Estimated by a model fitted to DFT

Substitutional O on the N site immediately neighbouring the Sn-on-B substitution in h-BN (P63/mmc) was studied in estimated HSE06 (remark: shallow levels aren't counted), where its transition level above valence band (0/-1) equals 5.25 eV.
Ta on Hf's site next to interstitial Fe in monoclinic HfO2 was studied in estimated HSE06, where its binding energy (positive if they attract) (between neutral defects) equals 0.34 eV.
Ba on Si's site next to a vacancy of O in alpha-quartz SiO2 was studied in ML-HSE06 (remark: shallow levels aren't counted), where its position of the +1/0 level above the VBM equals 2.38 eV.
The Sr_Al-Zr_Al complex in θ-Al2O3 was studied in ML-HSE06, where its binding energy of the -2 complex equals -0.08 eV.
Manganese on the gallium site next to a Si_N substitution in hexagonal GaN was studied in ML-predicted HSE06, where its binding energy (Fermi level at the conduction band's bottom) equals -0.4 eV.
Within estimated HSE06, the Al_Hf-C_O pair in hafnon, HfSiO4 (remark: shallow levels aren't counted) is found to have a transition level above valence band (+3/+1) of 2.95 eV.
Vacancy-assisted S on O sites (with V_O) with charge -2 in Sc2O3 (bixbyite) was studied in surrogate HSE06, where its migration barrier equals 3.31 eV.
Within estimated HSE06, a complex of a Be atom at an interstitial site and interstitial Co in cubic diamond (C) is found to have an energy gain upon Be_i(+1) + Co_i(+1) → Be_i–Co_i(+2) of -0.82 eV.
Within ML-HSE06, the Ba_Al-N_i pair in wurtzite AlN (remark: shallow levels aren't counted) is found to have a E(-2/-4) − E_VBM of 5.32 eV.
Within ML-estimated HSE06, a nearest-neighbor pair of Si replacing a C atom and substitutional Au on the C sublattice in 4H-SiC (P63mc) (remark: shallow levels aren't counted) is found to have a -1/-2 transition level relative to the CBM (downward) of 0.44 eV.
Within ML-HSE, a pair made of an In dopant on a Ga site and interstitial vanadium in GaAs is found to have an association energy (energy released on pairing) for In_Ga^0 + vanadium_i^0 → (In_Ga-vanadium_i)^0 of 0.09 eV.
Interstitial Cl next to interstitial Co in diamond cubic Si was studied in surrogate HSE06 (remark: shallow levels aren't counted), where its energy of the +1/0 transition above the valence band top equals 0.67 eV.
Vanadium interstitial migration in wurtzite ZnO (5+ charge state) was studied in ML-predicted r2SCAN, where its migration barrier equals 1.46 eV.
A nearest-neighbor pair of silicon replacing a gallium atom and an Ag_Ga substitution in InGaZnO4 (P2/m) (an ordered alloy) was studied in estimated HSE06 (remark: shallow levels aren't counted), where its transition level for +1/0 relative to the VBM equals 0.57 eV.
The Al_Ge-Ni_i complex in germanium was studied in ML-HSE06, where its binding energy when E_F lies at mid-gap equals 0.18 eV.
A complex of beryllium on the tin site and a vacancy on the tin site in rutile SnO2 was studied in ML-HSE06 (remark: shallow levels aren't counted), where its ε(+1/0) measured down from the conduction band edge equals 2.29 eV.
Within ML-estimated HSE06, tellurium in place of one oxygen atom paired with a copper atom at an interstitial site in bixbyite In2O3 (Ia-3) (remark: shallow levels aren't counted) is found to have a +2/+1 charge-state transition energy above the VBM of 1.4 eV.
Within ML-HSE06 hybrid DFT, the N interstitial complexed with the vanadium interstitial in romarchite (SnO) is found to have a binding energy of the complex (neutral pair from neutral constituents, isolated defects minus complex) of 2.09 eV.
Substitutional F on the O site immediately neighbouring one B atom in place of a host Al atom in rhombohedral LaAlO3 (R-3c) was studied in estimated HSE06, where its fixed-charge binding energy (q = +2) equals 0.24 eV.
Within surrogate r2SCAN, Mo on interstitial sites in charge state +2 in WSe2 (bulk 2H) is found to have a migration barrier of 1.45 eV.
Phosphorus in place of one lanthanum atom beside arsenic substituting for oxygen in hexagonal La2O3 was studied in estimated HSE06 (remark: shallow levels aren't counted), where its transition level for -1/-3 relative to the VBM equals 4.46 eV.
Within ML-estimated HSE06, a complex of a single Mo atom replacing Ti and a single O vacancy at nearest-neighbour separation in anatase TiO2 is found to have a pair binding energy at total charge +2 of 0.15 eV.
Interstitial Ti [+1] in Y2O3 (Ia-3) (bixbyite) was studied in ML-estimated r2SCAN, where its migration barrier equals 1.88 eV.
The F_O-Sc_Ga pair in β-Ga2O3 was studied in ML-estimated HSE06, where its charge-conserving binding energy for F_O(+1) + Sc_Ga(0) → F_O–Sc_Ga(+1) equals 0.08 eV.
Within estimated HSE06, S_N–V_N pair, q = 0 in Si3N4 (β-phase) is found to have a migration barrier of 5.41 eV.
Within surrogate HSE06, In on the Zn site next to a K_i interstitial in zinc-blende ZnTe (remark: shallow levels aren't counted) is found to have an energy of the +2/0 transition above the valence band top of 2.16 eV.
One Sr atom in place of a host Ge atom and the Sr-on-Ge substitution side by side in rutile GeO2 was studied in ML-HSE06, where its complex binding energy for total charge +1 equals 2.22 eV.
A complex of Be on the Ga site and I at a Sb site in zinc-blende GaSb (F-43m) was studied in ML-estimated HSE06, where its binding energy at E_F = mid-gap equals 0.62 eV.
Within ML-predicted r2SCAN, the interstitial N atom in hcp Co is found to have a migration barrier of 1.11 eV.
Within surrogate HSE06, a complex of a La_Zn substitution and a vacant Se site in zinc-blende ZnSe (F-43m) (remark: shallow levels aren't counted) is found to have a ε(+1/-1) above the valence band maximum of 1.9 eV.
Within ML-predicted HSE06, the F_N-Cr_i pair in orthorhombic Si2N2O is found to have a binding energy (positive if they attract) (Fermi level at the valence band's top) of -2.34 eV.
A Na atom at an interstitial site beside Na on the Hf site in HfZrO4 (Pc) (an ordered alloy) was studied in ML-HSE06, where its stabilization energy of the pair in Na_Hf(+1) + Na_i(+1) → Na_Hf–Na_i(+2) equals 0.33 eV.